Crystal & Space group & Case & Method & Defect formation energy E$_{form}$ of a closely spaced antisite pair [eV] \\
\hline
GeRh$_3$ & Pm-3m & Ge/Rh site exchange, charge: 0 & ML-r2SCAN & 1.61 \\
RuSi & P2$_1$3 & Ru/Si site exchange, charge: 0 & ML-r2SCAN & 2.98 \\
As$_2$BeZr & I-42d & Be/Zr site exchange, charge: 0 & ML-r2SCAN+rVV10 & 1.60 \\
NiSi$_{64}$ & R-3m & Si/Ni site exchange, charge: 0 & ML-r2SCAN & 2.23 \\
Nb3Cu2 & I4/mmm & Cu and Nb on each other's sites, charge: 0 & ML-r2SCAN & 1.15 \\
Ti5FeC6 & C2/m & Ti and Fe on each other's sites, charge: 0 & ML-r2SCAN & 0.02 \\
GeTi & P2$_1$3 & Ti/Ge site exchange, charge: 0 & ML-r2SCAN & 2.71 \\
N$_2$RhZr$_4$ & P6$_3$mc & Rh/Zr site exchange, charge: 0 & ML-r2SCAN & 3.31 \\
Bi$_{25}$O$_{40}$V & C2 & V/Bi site exchange, charge: 0 & ML-r2SCAN & 1.91 \\
Al$_3$Ti$_5$ & I4/mcm & Al/Ti site exchange, charge: 0 & ML-r2SCAN & 0.77 \\
B$_4$C$_3$Re$_2$W$_3$ & P3m1 & Re/B site exchange, charge: 0 & ML-r2SCAN & 4.44 \\
SrFe2Si2Os2 & P4/mmm & Fe and Si on each other's sites, charge: 0 & ML-r2SCAN & 1.84 \\